Calculated results with some random noise added

1. α-quartz SiO2, K atom at an interstitial site beside Mg at a Si site: approximate HSE06 (remark: the host may rearrange around Mg_Si–K_i(-3); Mg_Si–K_i(-3) may not be converged; at or just beyond a band edge in HSE06) position of the -1/-3 level above the VBM 7.44 eV
2. β-Si3N4, complex of O at a N site and O replacing a N atom: approximate HSE06 (remark: the host may rearrange around O_N–O_N(-2); some electrons of O_N–O_N(-3) may be the host's own) thermodynamic charge transition level (-2/-3) from the valence band 5.26 eV
3. α-Al2O3 in R-3c, Si at a site normally held by Al and the La_Al substitutional defect on neighbouring sites: approximate HSE06 transition level above valence band (+3/+2) 0.19 eV
4. 4H-SiC in P63mc, nearest-neighbor pair of a F_i interstitial and the silicon vacancy: approximate HSE06 (remark: v_Si–F_i(+1) can rearrange into a lower defect; v_Si–F_i can rearrange into a lower defect) transition level above valence band (+1/0) 0.59 eV
5. polar orthorhombic HfO2 in Pca21, single H interstitial paired with C at a site normally held by O at nearest-neighbour distance: approximate HSE06 (remark: the host may rearrange around C_O–H_i(+7); C_O–H_i(+7) may not be converged; C_O–H_i(+5) may not be converged) transition level above valence band (+7/+5) 2.03 eV
6. hafnon (HfSiO4), complex of the N_O substitutional defect and B on the Si sublattice at nearest-neighbour separation: approximate HSE06 (remark: B_Si–N_O(+4) has rearranged away from the named sites) thermodynamic charge transition level (+4/+3) from the valence band 1.5 eV